# Surrogate-model predictions for materials that may not exist (not calculations)

We ran ML-DD-RSH-CAM with spin-orbit coupling on Cd$_{3}$Ga$_{6}$SeSr$_{4}$Te$_{7}$ (P$\bar{1}$) and found that its estimated bandgap energy is 1.17 eV.

We ran ML-r2SCAN meta-GGA on a dilute Mg solute in Mo (Im-3m) and found that its heat of solution ΔH$_{sol}$ from the pure element is 0.80 eV.

We ran ML-r²SCAN+rVV10 on F$_{16}$Ge$_{7}$ (Cc) and found that its hole effective mass is 8.2 mₑ.

We ran ML-HSE06 + spin-orbit coupling on In0.375Al0.625As0.6875Sb0.3125/InAs0.1875P0.75Sb0.0625 on InP(001) (remark: this method failed a lab check) and found that its conduction band offset (InAs$_{0.1875}$P$_{0.75}$Sb$_{0.0625}$ relative to In$_{0.375}$Al$_{0.625}$As$_{0.6875}$Sb$_{0.3125}$) is -0.65 eV.

We ran ML-DD-RSH-CAM on Sn on Bi's site in YPdBi (F-43m) (remark: further charges may be stable) and found that its donor level (+1/0) above E$_{v}$ is 0.01 eV.

When a GaLa$_{9}$N$_{24}$O$_{2}$Zr$_{17}$(111) slab (P4/mmm) is calculated with ML-RPBE, the RPBE ΔE$_{ads}$(*H) is -0.55 eV.

We ran ML-r2SCAN meta-GGA on a dilute Ti solute in Cu (Fm-3m) and found that its heat of solution ΔH$_{sol}$ from the pure element is 0.26 eV.

When CeK$_{4}$La$_{3}$S$_{8}$ (R$\bar{3}$m) is calculated with ML-r²SCAN+rVV10, the CBM effective mass is 1.85 mₑ.

When bismuth oxide (10$\bar{1}$) with a nickel(111) overlayer is calculated with ML-r²SCAN+rVV10 (remark: this method failed a lab check), the work of separation is 1.12 J m-2.

We ran ML-r2SCAN meta-GGA on $\mathrm{V_{O}}^{×}$ in NbO$_{6}$SnTa (P$\bar{3}$1c) (μ_O at the O-rich limit) and found that its E$_{form}$ is 5.37 eV.

We ran ML-r2SCAN meta-GGA on an AuIn$_{2}$Li(221) slab (Fm$\bar{3}$m) and found that its r²SCAN adsorption energy of H is 0.15 eV.

We ran ML-r2SCAN meta-GGA on FeBe4 (I4/m) and found that its K$_{0}$ is 137 GPa.

When a BaBiNa(30$\bar{3}$1) slab (P$\bar{6}$2m) (from the bulk band edges) is calculated with ML-r2SCAN meta-GGA, the ionization potential is 3.03 eV.

When Fm-3m CaS(100) on F-43m ZnTe(110) is calculated with ML-r²SCAN+rVV10 with HSE06 band edges, the valence band offset (CaS relative to ZnTe) is -1.04 eV.

We ran ML-HSE06 hybrid DFT on $\mathrm{C_{N}}$ in N$_{2}$WZn (P6$_{3}$/mmc) (remark: further charges may be stable) and found that its acceptor level (0/-1) above E$_{v}$ is 0.00 eV.

When $\mathrm{V_{Ni}}^{×}$ in Ni$_{2}$PbSi (Pbcm) (μ_Ni at the Ni-rich limit) is calculated with ML-r2SCAN meta-GGA, the E$_{form}$ is 0.98 eV.

When an iron tetraboride contact to zinc oxide (0001) is calculated with ML-r²SCAN with HSE06 band edges (remark: this method failed a lab check), the Schottky barrier Φ$_{n}$ is -0.60 eV.

We ran an ML model of a learned potential on melt-quenched amorphous Si–Sc–O (19.2 at.% Si, 17 at.% Sc and 63.8 at.% O) and found that its specific mass is 2.90 g/cm3.

We ran ML-r²SCAN, quasi-harmonic to first order on TiBr (P4/nmm) and found that its r²SCAN orientation-averaged coefficient of linear thermal expansion at 300 K is 19.6 ×10⁻⁶ K⁻¹.

When AsP$_{4}$Sc$_{5}$ (I4/m) is calculated with ML-r2SCAN meta-GGA, the free-carrier plasma frequency is 2.58 eV.

We ran ML-HSE06 hybrid DFT on $\mathrm{Cr_{Ni}}$ in GeNiO$_{3}$ (C2/c) (remark: further charges may be stable) and found that its donor level (+1/0) above E$_{v}$ is 2.95 eV.

When Ba7InGa5Sn8 (I4mm) is calculated with ML-r2SCAN meta-GGA, the K$_{0}$ is 35.5 GPa.

When the interface between La$_{3}$Ir and amorphous silica is calculated with ML-r2SCAN meta-GGA (remark: a learned potential made the glass), the unrelaxed W$_{ad}$ is 2.54 J m-2.

When Zr2PdAu3 (P4mm) is calculated with ML-r2SCAN meta-GGA, the bulk resistivity at room temperature is 16.9 micro-ohm cm.